| Formula | Symmetry | Functional | Remark | Result |
|---|---|---|---|---|
| Mo3Al on amorphous HfO2 | - | ML-r²SCAN | a learned potential made the glass | work per unit area to separate the interface without relaxation 2.34 J/m2 |
| a-Ga28Se16O56 | - | ML-r²SCAN+D3 | a learned potential made the glass | estimated gap without tail states 2.86 eV |
| a-(K2O)0.8(Y2O3)0.2 | - | ML-r²SCAN+rVV10 | a learned potential made the glass | E 30.3 GPa |
| ScGaBi | P3m1 | ML-HSE06 | - | estimated bandgap 0.00 eV |